Estimated by a model fitted to DFT

| Compound | Theory | Remark | Work of separation W_sep [J/m^2] |
|---|---|---|---|
| CsCl-type TmTl(100)/orthorhombic BiVO4(010) junction | surrogate r²SCAN+rVV10 | this method failed a lab check: work of separation | 3.29 |
| cubic BaNbO3(100)/pyrite-type RuSe2(100) junction | surrogate r²SCAN+rVV10 | this method failed a lab check: work of separation | 1.63 |
| rhombohedral AlF3(11-20)/orthorhombic Pb3O4(100) junction | surrogate r²SCAN+rVV10 | - | 0.94 |
| Pm-3n Mo3Ga(111) on P63/mmc Ti2GaN(0001) | surrogate r²SCAN+rVV10 | - | 4.44 |
| R-3m CuGaO2(01-12) on Fm-3m MgSe(100) | surrogate r²SCAN+rVV10 | - | 0.65 |
| C2/m Ni3Sn4(20-1) on R-3m Y2C(0001) | surrogate r²SCAN+rVV10 | - | 2.67 |
| trigonal CaMg2As2(0001)/rhombohedral Cs2O(0001) junction | surrogate r²SCAN+rVV10 | - | 0.21 |
| antiperovskite Ti3AlN(111)/cubic KMnF3(111) junction | surrogate r²SCAN+rVV10 | this method failed a lab check: work of separation | 2.6 |
| tetragonal SrNb4O6(001)/tetragonal NaMgAs(001) junction | surrogate r²SCAN+rVV10 | this method failed a lab check: work of separation | 1.71 |
| D022 NbGa3(001)/hexagonal Ti(0001) junction | surrogate r²SCAN+rVV10 | - | 3.95 |
| L21 Co2FeAl(111)/monoclinic Ni3Sn4(100) junction | surrogate r²SCAN+rVV10 | - | 3.59 |
| interface between CuZn(110) and GaPO4(01−12) | surrogate r²SCAN+rVV10 | this method failed a lab check: a work of adhesion's change between two substrates | 0.81 |
| fcc Al(100)/trigonal CaI2(0001) junction | surrogate r²SCAN+rVV10 | this method failed a lab check: work of separation | 0.23 |
| Fm-3m Au(100) on P21/c Pb2O3(10-2) | surrogate r²SCAN+rVV10 | this method failed a lab check: work of separation | 0.89 |
| rhombohedral KErS2(0001)/orthorhombic BaTiO3(100) junction | surrogate r²SCAN+rVV10 | - | 0.59 |
| C15 YPt2(110)/zinc-blende ZnTe(110) junction | surrogate r²SCAN+rVV10 | this method failed a lab check: work of separation | 1.25 |
| MAX-phase Ti2AlN(0001)/cubic Fe3O4(111) junction | surrogate r²SCAN+rVV10 | - | 4.26 |
| orthorhombic CsS(010)/hexagonal Na3P(10-10) junction | surrogate r²SCAN+rVV10 | - | 0.34 |
| orthorhombic VB(001)/cubic SrPd2(100) junction | surrogate r²SCAN+rVV10 | - | 3.06 |
| orthorhombic ScSi(001)/rutile IrO2(110) junction | surrogate r²SCAN+rVV10 | - | 3.82 |
| cubic VN(100)/monoclinic ScTaO4(110) junction | surrogate r²SCAN+rVV10 | this method failed a lab check: work of separation | 1.31 |
| P63/mmc Mg(10-10) on P-1 HfZrO4(001) [baddeleyite (001)] | surrogate r²SCAN+rVV10 | this method failed a lab check: work of separation | 1.26 |
| orthorhombic Ge2ON2(110)/rock-salt KF(100) junction | surrogate r²SCAN+rVV10 | - | 1.06 |
| hexagonal Mg(0001)/antifluorite K2Te(111) junction | surrogate r²SCAN+rVV10 | this method failed a lab check: work of separation | 0.23 |